Surrogate-model predictions

At the surrogate HSE06 level, the Br-on-O substitution with substitutional C on the Zn site as its nearest neighbour in wurtzite ZnO [P63mc] (remark: shallow levels aren't counted) shows a transition level below conduction band (+3/+1) of 1.03 eV.
At the ML-predicted HSE06 level, Be on the Ga site paired with a P atom occupying a Ga site in zinc-blende GaAs [F-43m] (remark: shallow levels aren't counted) shows a location of ε(0/-1) above the valence band edge of 1.11 eV.
According to ML-predicted HSE06, Be_int [0] in 4H-SiC has a migration barrier of 1.88 eV.
According to ML-HSE06, a complex of Ag on the Hf site and F replacing an O atom in HfO2 [Pca21] has a binding energy of the complex formed via Ag_Hf(-3) + F_O(+1) → Ag_Hf–F_O(-2) of 1.24 eV.
At the ML-predicted HSE06 level, the O interstitial adjacent to substitutional Sc on the Hf site in HfZrO4 [Pc] (an ordered alloy) (remark: shallow levels aren't counted) shows a +1/-1 charge-state transition energy above the VBM of 1.23 eV.
According to surrogate HSE06, a nearest-neighbor pair of Be on the Al site and an Ag atom occupying an Al site in wurtzite AlN [P63mc] (remark: shallow levels aren't counted) has a transition level above valence band (-2/-3) of 3.02 eV.
According to ML-predicted HSE06, Ti occupying one Si site as a nearest neighbour of Fe at an interstitial site in Si-I (remark: shallow levels aren't counted) has a +1/0 charge-state transition energy above the VBM of 0.78 eV.
According to surrogate r2SCAN, interstitial Mo atoms in the +1 charge state in Al2O3 (θ-phase) has a rate-limiting migration barrier of 0.59 eV.
At the surrogate HSE06 level, interstitial vanadium adjacent to Zr at the Cu position in cuprite (Cu2O) shows a binding energy for (Zr(Cu)–vanadium(i))^• from Zr(Cu)^• + vanadium(i)^× (positive means attraction) of 0.97 eV.
At the surrogate HSE06 level, vanadium at an interstitial site adjacent to Li at an interstitial site in beta-Ga2O3 [C2/m, No. 12] (remark: shallow levels aren't counted) shows a transition level above valence band (+4/+3) of 1.63 eV.
At the ML-predicted HSE06 level, a nearest-neighbor pair of N in place of one C atom and La on the C site in diamond shows a binding energy (positive if they attract) (La_C(+1) + N_C(+1) → La_C–N_C(+2)) of 1.99 eV.
According to estimated HSE06, the nearest-neighbour configuration of the As_Si substitutional defect and Fe at a site normally held by Si in α-quartz SiO2 [P3221] has a stabilization energy of the pair in As_Si(+1) + Fe_Si(-1) → As_Si–Fe_Si(0) of 1.34 eV.
According to estimated HSE06, the Mn_In-Sn_Ga complex in crystalline InGaZnO4, with Ga and Zn ordered in rows has a neutral complex dissociation energy of 0.05 eV.
According to ML-predicted HSE06, the first-neighbour pair formed by Se substituting for O and interstitial K in monoclinic ZrO2 (remark: shallow levels aren't counted) has a E_C − ε(+1/-1) of 0.2 eV.
At the surrogate HSE06 level, an interstitial Cr atom paired with Ga on the Sc sublattice at nearest-neighbour distance in bixbyite Sc2O3 shows a binding energy (positive if they attract) (Fermi level at the conduction band's bottom) of 0.69 eV.
According to ML-HSE06, indium on the germanium site paired with manganese in place of one germanium atom in diamond-cubic Ge [Fd-3m] (remark: shallow levels aren't counted) has a transition level below conduction band (0/-1) of 0.24 eV.
At the ML-HSE06 level, In on Ga's site next to a vacancy of Ga in wurtzite GaN [P63mc] shows a reaction energy gain for In_Ga(0) + v_Ga(+1) → In_Ga–v_Ga(+1) of 0.08 eV.